These calculated values have been blurred a little, so none is exact

compound	space group	case	method	remark	result
cubic scandium oxide	No. 206	F_O–F_O	approximate HSE06 hybrid DFT	-	acceptor level (0/-1) above Ev 5.41 eV
A-type lanthanum oxide	-	V_La–Y_La	approximate HSE06 hybrid DFT	the host may rearrange around Y_La–v_La(-1)	transition level (-1/-3) above Ev 1.21 eV
wurtzite gallium nitride	No. 186	O_N–C_N	approximate HSE06 hybrid DFT	-	donor level (+1/0) above Ev 0.37 eV
monoclinic hafnium oxide	No. 14	W_Hf–Ca_Hf	approximate HSE06 hybrid DFT	-	triple acceptor level (-2/-3) above Ev 5.21 eV